Estimated by a model fitted to DFT

1. 4H-SiC, Co_i defect and the Na_i defect on neighbouring sites: surrogate HSE06 binding energy (positive if they attract) (between neutral defects) 0.95 eV
2. monoclinic HfO2 (P21/c), Sn in place of one Hf atom beside substitutional Hf on the O sublattice: surrogate HSE06 complex binding energy for total charge +6 0.48 eV
3. α-Al2O3 (R-3c), Zn on the Al sublattice paired with one As atom in place of a host Al atom at nearest-neighbour distance: surrogate HSE06 binding energy for E_F pinned at the valence band's top -0.39 eV
4. wurtzite AlN (P63mc), extra, interstitial Cr atom next to an extra, interstitial N atom: ML-HSE06 pair binding energy (Cr_i(0) + N_i(-1) → Cr_i–N_i(-1)) 1.53 eV